Machine-learning estimates, not calculations

## bixbyite indium oxide, diffusion of interstitial Ni, q=0
ML-estimated r2SCAN meta-GGA results
migration barrier: 1.03 eV